Neural-network predictions for possibly hypothetical materials (not simulated directly):

| formula | symmetry | system | theory | remark | result |
|---|---|---|---|---|---|
| hexagonal TiPtIn | P6_3/mmc, No. 194 | (10-12) facet | ML-r2SCAN | - | workfunction 4.29 eV |
| Si (110)/Rh3Se8 interface, with interfacial As | - | - | ML-r2SCAN | - | interfacial energy σ 0.34 J m⁻² |
| monoclinic PdMo6Te6 | C2, No. 5 | (210) facet | ML-r2SCAN+rVV10 | - | workfunction 5.04 eV |
| amorphous Si15As7Te78 | - | - | ML-r2SCAN+rVV10 | a learned potential made the glass | density (d) 5.08 g/cm³ |